Rough figures, taken from calculations and perturbed at random.

In this work, the partition energy (inside Al0.25Ga0.75As less inside GaAs) for B in place of Al or Ga at the interface of Al0.25Ga0.75As on GaAs(001) (1.56×10¹⁴ per cm²) at the approximate HSE06 level is -0.10 eV.
For Zn_Al or Zn_In at the In$_{0.5}$Al$_{0.5}$As/InP(001) interface (1.43×10¹⁴ per cm²), the approximate HSE06 partition energy (inside In0.5Al0.5As less inside InP) is about -0.1 eV.
If approximate HSE06 is used for Sb incorporated on the As sublattice at the Al$_{0.25}$Ga$_{0.75}$As-on-GaAs(001) interface (1.56×10¹⁴ per cm²), the resulting partition energy (inside Al0.25Ga0.75As less inside GaAs) is 0.1 eV.
Approximate r2SCAN puts the partition energy (inside Si less inside Si0.75Ge0.25) for Cl as an interstitial at the interface of Si on Si0.75Ge0.25(001) (1.66×10¹⁴ per cm²) (remark: the alloy is an ordered stand-in) at 0.09 eV.
For Bi_As or Bi_P at the In$_{0.5}$Al$_{0.5}$As/InP(001) interface (1.43×10¹⁴ per cm²), approximate HSE06 gives the partition energy (inside In0.5Al0.5As less inside InP) as 0.21 eV.
If you need the partition energy (inside Si0.75Ge0.25 less inside Si) for Zn_Ge or Zn_Si at the Si$_{0.75}$Ge$_{0.25}$/Si(110) interface (1.19×10¹⁴ per cm²) (remark: the alloy is an ordered stand-in), approximate r2SCAN gives about -0.32 eV.
Q: What is the approximate HSE06 partition energy (inside Al0.25Ga0.75N less inside GaN) for Ge_Al or Ge_Ga at the Al$_{0.25}$Ga$_{0.75}$N/GaN(0001) interface (2.85×10¹⁴ per cm²)? A: about -0.03 eV.
Next is an interstitial fluorine atom at the interface of In$_{0.5}$Ga$_{0.5}$As grown on (001)-oriented InP (1.43×10¹⁴ per cm²), where approximate HSE06 puts the partition energy (inside In0.5Ga0.5As less inside InP) at about 0.06 eV.
The predicted partition energy (inside Si0.5Ge0.5 less inside Si) for Mg_Ge or Mg_Si at the Si$_{0.5}$Ge$_{0.5}$/Si(110) interface (1.19×10¹⁴ per cm²) (remark: another sort of site lies lower; the alloy is an ordered stand-in), using approximate r2SCAN, is -0.44 eV.
Question: For Pb substituting for Ge or Si at the Ge/Si(001) heterointerface (1.69×10¹⁴ per cm²), what is the partition energy (inside Ge less inside Si) in approximate r2SCAN? Answer: about -0.1 eV.
